rubidium tin antimonide Rb8SnSb4 [Fd-3m, No. 227], temperature: 300; ML-r2SCAN; mean κ_lat at 300 K with no phonon–isotope scattering (r2SCAN phonon BTE): 0.51 W m-1 K-1
amorphous Mo66Si34 oxide; ML-r2SCAN+rVV10 (remark: a learned potential made the glass); elastic modulus: 43.4 GPa
hexagonal boron nitride (0001) on a ScAlN2(110) [wurtzite (10-10)] substrate; ML-r2SCAN+rVV10 with HSE06 band edges; E_v(BN) - E_v(ScAlN2): -1.25 eV
TmRu2Ge2 [I4/mmm], (107) surface; an ML model of the study of adsorption in HSE06+D4 (starting from r2SCAN's structures); E_ads(H) from HSE06+D4: -0.82 eV
Cd3NI3 [Cm]; ML-r2SCAN; ε_∞ (r2SCAN): 5.08
Fr3Ge2PaO6 [C2/m, No. 12]; ML-r2SCAN+U; effective hole mass: 1.68 m_0
calcium zirconium oxide Ca3Zr2O7 [Cmcm, No. 63], (001) facet; ML-r2SCAN+rVV10; ionization potential (IP): 5.95 eV
Zn2SiSe4 [I-4], (120) surface, from the bulk band edges; ML-r2SCAN+rVV10; ionization potential (IP): 6.37 eV
copper(001)/titanium dioxide (001) (anatase structure) interface; ML-r2SCAN+rVV10 with HSE06 band edges; Φ_Bn: 0.16 eV
Ba-Ca-In-Au compound Ba9Ca9InAu6 [C2/m, No. 12]; ML-r2SCAN; E_form: -0.47 eV/atom
hafnium cadmium nitride Hf3Cd4N4 [P-3m1, No. 164]; ML-r2SCAN; estimated E_gap: 0.00 eV
In2Ga2SeS [C2, No. 5]; ML-r2SCAN+rVV10; E_form: -0.43 eV/atom
β-(Al0.75Ga0.25)2O3/β-AlGaO3 heterostructure grown on β-Al1.25In0.5Ga0.25O3(001); an ML model of a dielectric-dependent hybrid + SOC (remark: this method failed a lab check); E_c(β-AlGaO3) - E_c(β-Al1.5Ga0.5O3): -0.37 eV
a-SiSbSe (atomic ratio Si:Sb:Se = 19:40:41); an ML model of a learned potential; volumetric mass density: 4.51 g/cm^3
Fd-3m Si(110) on R3m InGaZnO4(11-20); ML-r2SCAN+rVV10 (remark: this method failed a lab check); interface separation energy: 2.14 J/m^2
Ni3Pt4Mg2 [C2/m]; ML-r2SCAN; Drude plasma frequency: 4.07 eV
TlBSe3 [P2_12_12, No. 18]; ML-r2SCAN; estimated E_gap: 1.36 eV
Sr2ZnAsN [P2_1/m, No. 11], T = 300 K; ML-r2SCAN+rVV10; isotopically pure lattice thermal conductivity: 4.1 W m-1 K-1
Ti-Al compound TiAl2 [Pnma, No. 62], (001) facet; ML-r2SCAN+rVV10; surface energy per unit area: 1.81 J/m^2
MnNi5BPt4Rh2 [P2/m, No. 10]; ML-r2SCAN; bulk elastic modulus: 218 GPa
a-Ge14P9.2Ti8.6O68.2; ML-r2SCAN (remark: a learned potential made the glass); static relative permittivity: 8.0
Ba4(CN2)N2 [Pnma]; ML-r2SCAN, averaged at 300 K, over all directions; average hole effective mass: 3.6 m_0
ytterbium–zinc oxide (10-10) interface; ML-r2SCAN; interfacial energy γ: -6.72 J/m^2
Ca2CuMo [Pnma]; ML-r2SCAN; Drude plasma frequency: 2.24 eV
VBi12Pb2I2Cl4 [P3m1, No. 156]; ML-r2SCAN and r2SCAN+rVV10; optical dielectric constant: 12.7
Nb-Mn-Pt compound NbMn2Pt3 [P4/mmm, No. 123]; ML-r2SCAN; estimated E_gap: 0.00 eV
Cd4SeS3 [Pmn2_1, No. 31]; ML-HSE06; optical dielectric constant: 5.30
iridium(111) on a gallium arsenide (111)A substrate, fit 2; ML-r2SCAN+rVV10 (remark: this method failed a lab check); interface separation energy: 2.73 J/m^2
lanthanum scandium gallium fluoride LaSc3Ga4F24 [I4_1/acd, No. 142]; ML-r2SCAN (remark: without LO-TO splitting); highest-frequency Γ mode without LO–TO splitting: 669 cm^-1
a-GeSbTeSe (atomic ratio Ge:Sb:Te:Se = 32:6:44:18); ML-r2SCAN+rVV10 (remark: a learned potential made the glass); elastic modulus: 21.8 GPa
Sb3Sr on top of amorphous hafnium oxide; ML-r2SCAN (remark: a learned potential made the glass); ideal work of separation with unrelaxed surfaces: 1.36 J/m^2
NbC2H6SeI5 [Cmc2_1, No. 36]; ML-r2SCAN+rVV10; effective mass of electrons: 3.8 m_0